Estimates for ideal, clean interfaces

- Pbam Y4C5(010) on P6/mmm TaB2(10-11): ML-r2SCAN+rVV10 work of separation 2.38 J/m2
- LiTl(111) [Pm-3m]/lanthanum(0001) [P63/mmc] junction: ML-r2SCAN+rVV10 work of separation 1.7 J/m2
- CuAl(001) [C2/m]/iron(110) [Im-3m] junction: ML-r2SCAN+rVV10 work of separation 3.58 J/m2
- molybdenum phosphide (10-10) [P-6m2]/barium orthoplumbate (110) [I4/mmm] junction: ML-r2SCAN+rVV10 (remark: this method failed a lab check: work of separation) work of separation 1.72 J/m2
- I4/m Zr5Te4(100) on Cc Cu2GeSe3(010): ML-r2SCAN+rVV10 (remark: this method failed a lab check: work of separation) work of separation 1.13 J/m2
- Fm-3m Pt(100) on I-42m Ag2BaGeS4(110): ML-r2SCAN+rVV10 (remark: this method failed a lab check: work of separation) work of separation 1.86 J/m2
- Nb3Se4(10-10) [P63/m]/GeAsSe(001) [Pnna] junction: ML-r2SCAN+rVV10 (remark: this method failed a lab check: work of separation) work of separation 0.81 J/m2
- Fm-3m K2O(111) on Cmcm La3TaO7(110): ML-r2SCAN+rVV10 work of separation 1.42 J/m2
- Pm-3m YAg(100) on Fm-3m SnTe(100): ML-r2SCAN+rVV10 (remark: this method failed a lab check: work of separation) work of separation 2.17 J/m2
- ScNi2(110) [Fd-3m]/potassium iodide (100) [Fm-3m] junction: ML-r2SCAN+rVV10 (remark: this method failed a lab check: work of separation) work of separation 0.66 J/m2
- MgRh2O4(110) [Fd-3m]/cobalt chromite (110) [Fd-3m] junction: ML-r2SCAN+rVV10 work of separation 4 J/m2
- titanium diboride (0001) [P6/mmm]/TiIr3(110) [Pm-3m] junction: ML-r2SCAN+rVV10 work of separation 6.59 J/m2